Machine-learning estimates for known or invented materials (not simulated directly):

We ran ML-r2SCAN on the (001) surface of BiCuCl4 (space group I41/a) and found that its surface formation energy is 0.12 J m-2.
When K₄RbPbI₂Br₅ (space group P2₁2₁2₁) is calculated with ML-r2SCAN+rVV10, the bulk modulus K is 15.8 GPa.
When the (21-31) surface of Ba3Cu3Sn2O10 (space group R-3) (from the bulk band edges) is calculated with ML-HSE06, the ionisation energy is 5.71 eV.
We ran ML-HSE06 with spin–orbit coupling on the Si₁₋ₓGeₓ (x = 0.375)/Si₀.₀₉₃₇₅Ge₀.₇₈₁₂₅Sn₀.₁₂₅ heterojunction on a (001) Ge substrate (remark: this method failed a lab check) and found that its valence band offset (first layer relative to the second layer) is -0.52 eV.
We ran ML-r2SCAN on crystalline Ti3WC4 on amorphous HfSiO4 with 7 O/nm² between them (remark: a learned potential made the glass) and found that its rigid work of separation is 1.49 J m-2.
When Liᵢ in silver tetracyanoborate (AgBC₄N₄) (space group P-43m) is calculated with an ML model of the study of a defect (r2SCAN, against HSE06's band edges) (remark: further charges may be stable), the ΔH_f of the defect at E_F = E_VBM + E_g/2 in its most favorable growth limit is 1.45 eV.
When NiIrSe₄ (space group P2/m) is calculated with ML-r2SCAN, the modulus of rigidity is 28.1 GPa.
We ran ML-r2SCAN with HSE06 band edges on N_S in Cu₃AlGeS₅ (space group P1) (growth conditions giving the lowest defect formation energy) (remark: further charges may be stable) and found that its formation energy with the Fermi level at midgap is 1.73 eV.